ML estimates for real and hypothetical materials.

| compound | space group | system | method | migration barrier [eV] |
|---|---|---|---|---|
| scandium zirconium silicide Sc3ZrSi8 | Pmm2 | Sc vacancy migration, path: the easiest | ML-r2SCAN on a learned potential's paths | 2.1 |
| Mg2B2O5 | P21/c | O migration by the vacancy mechanism, charge: -2, path: the easiest | ML-HSE06 on a learned potential's paths | 0.9 |
| SrMg3Be12S16 | P-4m2 | S migration by the interstitial mechanism, path: the easiest | ML-r2SCAN on a learned potential's paths | 0.5 |
| lithium calcium arsenide LiCaAs | P4/nmm | interstitial Ca diffusion, ion charge: 2, path: the easiest | ML-HSE06 on a learned potential's paths | 0.5 |
| B2 C1 Th1 | R-3m | B vacancy migration, path: the easiest | ML-r2SCAN on a learned potential's paths | 2.4 |
| B4 Ca3 H12 O3 | Cmc21 | interstitial Ca diffusion, ion charge: 2, path: the easiest | ML-r2SCAN on a learned potential's paths | 2.0 |
| Mn-Mg compound Mn3Mg10 | P63/mmc | interstitial Mg diffusion, path: the easiest | ML-r2SCAN on a learned potential's paths | 0.2 |
| B1 Ca1 N1 Ni1 | P4/nmm | interstitial Ni diffusion, path: the easiest | ML-r2SCAN+rVV10 on a learned potential's paths | 0.7 |